ZrTi2Pd in P4mm, no. 99 by ML-r2SCAN => reflectance (550 nm) 62.1 %
BaZn2Rh in Cmmm by ML-r2SCAN => reflectance (550 nm) 52.4 %
LaRuCuAs2 in I-4m2 by ML-r2SCAN => reflectance (550 nm) 46.6 %
Y2Cu4In3Ge in P-4m2, no. 115 by ML-r2SCAN => reflectance (550 nm) 50.9 %